# Learned estimates of DFT results

* amorphous Ge36Si20Te44: ML-r2SCAN+rVV10 (remark: a learned potential made the glass) formation energy 0.1 eV/atom